{"compound": "scandium nickel selenide (ScNi5Se3)", "space_group": "Cmcm, No. 63", "method": "ML-r²SCAN", "predicted band gap [eV]": 0.00}
{"compound": "rubidium strontium iron oxide (RbSrFe3O6)", "space_group": "P21, No. 4", "method": "ML-r2SCAN+U", "shear modulus [GPa]": 24.9}
{"compound": "Ag2CuAlO4", "space_group": "P2/m", "method": "ML-r2SCAN+U", "shear modulus [GPa]": 54}
{"compound": "CaLa2HfO6", "space_group": "R3", "system": "(11-20) surface", "method": "ML-r2SCAN+U", "surface energy [J/m2]": 1.17}
{"compound": "amorphous Pt64Si22Sc14 oxynitride with 15% N", "method": "an ML model of a learned potential", "density [g/cm³]": 4.75}
{"compound": "In5Ir", "space_group": "Cmmm", "system": "(010) surface", "method": "an ML model of the study of adsorption in HSE06 (starting from r2SCAN's structures)", "adsorption energy of H by HSE06 [eV]": 0.17}
{"compound": "TcSi/Al2O3 interface, interfacial oxygen 2 nm⁻²", "method": "ML-r²SCAN", "remark": "a learned potential made the glass", "unrelaxed work of separation [J/m²]": 1.77}
{"compound": "Cu3MgO(PO4)2", "space_group": "P21/c", "system": "neutral Cu vacancy, Cu-rich", "method": "ML-r2SCAN+U", "formation energy [eV]": 3.39}
{"compound": "Ta3Bi on amorphous ZrO2", "method": "ML-r²SCAN", "remark": "a learned potential made the glass", "unrelaxed work of separation [J/m²]": 0.85}
{"compound": "amorphous Ni41Zr45P14", "method": "ML-r²SCAN", "remark": "a learned potential made the glass", "density [g/cm³]": 7.16}
{"compound": "lithium yttrium sulfide (LiYS2)", "space_group": "R-3m, No. 166", "method": "ML-r²SCAN", "hole mass [m_e]": 0.98}
{"compound": "SnTe2", "space_group": "P-3m1", "method": "ML-r2SCAN+rVV10", "bulk modulus [GPa]": 29.3}